Crystal & Space group & System & Method & Remark & Result \\
\hline
(103)-oriented Ba$_{6}$Bi$_{3}$O$_{2}$ surface & I4/mmm, no. 139 & - & ML-r2SCAN+rVV10 & - & work function Φ 2.69 eV \\
Ag$_{2}$HgSnSe$_{2}$O$_{2}$ & P1, no. 1 & - & ML-r2SCAN+rVV10 & - & shear modulus G 10.8 GPa \\
aluminum containing dissolved beryllium at 550 kelvin & - & - & ML-r2SCAN meta-GGA & - & segregation free energy at grain boundaries (ΔF$_{seg}$) -0.38 eV \\
Im-3m Cr(100) on F-43m AlSb(100), fit 2 & - & - & ML-r2SCAN+rVV10 with HSE06 band edges & this method failed a lab check & n-type barrier height 1.10 eV \\
interface of LaScO$_{3}$ with AgNbO$_{3}$, (001) orientation, at the in-plane lattice constant of KNbO$_{3}$ & - & - & an ML model of a dielectric-dependent hybrid + spin-orbit coupling & this method failed a lab check & valence band step from AgNbO$_{3}$ to LaScO$_{3}$ -0.83 eV \\
interface of Ge$_{0.90625}$Sn$_{0.09375}$ with Si, (110) orientation, at the in-plane lattice constant of Al$_{0.25}$Ga$_{0.75}$As & - & - & ML-HSE06 + spin-orbit coupling & this method failed a lab check & conduction band step from Ge$_{0.90625}$Sn$_{0.09375}$ to Si -0.28 eV \\
(10$\bar{1}$)-oriented La$_{6}$Ni$_{3}$O$_{2}$N$_{2}$Se$_{6}$Cl$_{2}$ surface & P$\bar{1}$, no. 2 & - & ML-r2SCAN meta-GGA & - & ionisation energy 4.69 eV \\
Np$_{2}$RuC$_{6}$ & R$\bar{3}$m, no. 166 & - & ML-HSE06 hybrid DFT & without LO-TO splitting & highest phonon wavenumber at q = 0 (without LO–TO splitting) 1709 cm^-1 \\
K$_{2}$O(110) [Fm$\bar{3}$m]/CdS(10$\bar{1}$0) [P6$_{3}$mc] stack & - & - & ML-r2SCAN+rVV10 with HSE06 band edges & - & valence band step from CdS to K$_{2}$O 0.92 eV \\
Y$_{4}$Al$_{2}$Ni$_{4}$Rh$_{3}$O$_{2}$ & P3m1, no. 156 & - & ML-r2SCAN+rVV10 & - & shear modulus G 51 GPa \\
Ba$_{3}$Cd$_{9}$Si$_{4}$Te$_{20}$ & P1, no. 1 & - & ML-r2SCAN+rVV10 & - & predicted E$_{g}$ 1.32 eV \\
P2/c ZnWO4(010) on Pbcn MgNb2O6(010) & - & - & ML-r2SCAN+rVV10 with HSE06 band edges & - & valence band step from MgNb$_{2}$O$_{6}$ to ZnWO$_{4}$ -0.03 eV \\
Sc$_{5}$MgZr$_{4}$ & P4/mmm, no. 123 & - & ML-r2SCAN meta-GGA & - & K$_{0}$ 64 GPa \\
YZrIn4Au12 & I-42m & (001) surface & an ML model of the study of adsorption in HSE06 (starting from r2SCAN's structures) & - & hydrogen adsorption energy calculated with the HSE06 hybrid functional 0.01 eV \\
Ca$_{2}$MgAs$_{2}$ & Cmc2$_{1}$, no. 36 & - & ML-r2SCAN+rVV10 & - & Tr(κ$_{L}$)/3 of the isotopically pure material at 300 K (BTE, r2SCAN functional) 3.20 W/(m·K) \\
P4/nmm SrTiN2(001) on Pm-3m SrZrO3(110) & - & - & ML-r2SCAN+rVV10 with HSE06 band edges & - & valence band step from SrZrO$_{3}$ to SrTiN$_{2}$ 2.60 eV \\
F-43m BP(110) on I-42m Cu2HgGeS4(001) & - & - & ML-r2SCAN+rVV10 with HSE06 band edges & - & valence band step from Cu$_{2}$HgGeS$_{4}$ to BP -0.56 eV \\
1L-WSe$_{2}$/CoSi$_{2}$(111) interface & - & - & ML-r2SCAN+rVV10 & - & work of adhesion W$_{adh}$ for rigid separation 0.38 J/m2 \\
(110)-oriented Mg$_{3}$Nb$_{2}$O$_{8}$ surface & C2/m, no. 12 & from the bulk band edges & ML-r2SCAN meta-GGA & - & ionisation energy 6.72 eV \\
Mn$_{2}$BeSiO$_{6}$ & Fm$\bar{3}$m, no. 225 & - & ML-r2SCAN meta-GGA & - & K$_{0}$ 234 GPa \\
(310)-oriented ScMn$_{4}$N$_{4}$ surface & I4/m, no. 87 & - & ML-r2SCAN meta-GGA & - & work function Φ 3.51 eV \\
MgVSe$_{4}$O$_{12}$ & C2/c, no. 15 & - & ML-HSE06 hybrid DFT & - & ion-clamped dielectric constant 3.33 \\
K$_{3}$Y(BO$_{3}$)$_{2}$ & Pnnm, no. 58 & at 300 kelvin & ML-r2SCAN+U & - & lattice thermal conductivity κ$_{pure}$ of isotopically pure material 1.12 W/(m·K) \\
RuTe2 & Pa-3 & I on Te's site & ML-DD-RSH-CAM & further charges may be stable & (+/0) CTL above the VBM 0.68 eV \\
amorphous (Y$_{2}$O$_{3}$)$_{0.45}$(SiO$_{2}$)$_{0.45}$(Al$_{2}$O$_{3}$)$_{0.101}$ & - & - & an ML model of a learned potential & - & mass density (ρ) 4.20 g/cm³ \\
CoFeAlSe$_{4}$ & P4$_{1}$22, no. 91 & - & ML-r2SCAN meta-GGA & without LO-TO splitting & highest phonon wavenumber at q = 0 (without LO–TO splitting) 325 cm^-1 \\
MoO(SO4)2 & P21/c & - & ML-r2SCAN and r2SCAN+rVV10 & - & ion-clamped dielectric constant 2.87 \\
1L-Bi$_{2}$Se$_{3}$/ZrSiSe interface & - & - & ML-r2SCAN+rVV10 & - & work of adhesion W$_{adh}$ for rigid separation 0.29 J/m2 \\
1L-WSSe (S side down)/Sn(101) interface & - & - & ML-r2SCAN+rVV10 & - & work of adhesion W$_{adh}$ for rigid separation 0.36 J/m2 \\
amorphous Si$_{34}$N$_{56}$O$_{10}$ (at.%, mass density 2.877 g cm⁻³) & - & - & ML-r2SCAN meta-GGA & a learned potential made the glass & static dielectric constant 6.21 \\
monolayer PbI2 on RhTe2 & - & - & ML-r2SCAN+rVV10 & - & work of adhesion W$_{adh}$ for rigid separation 0.21 J/m2 \\
Ca$_{2}$GeNb$_{4}$S$_{10}$ & P4$_{2}$/mbc, no. 135 & point defect $\mathrm{Eu_{Nb}}$ & ML-r2SCAN+rVV10 with HSE06 band edges & further charges may be stable & (0/−) CTL above the VBM 0.29 eV \\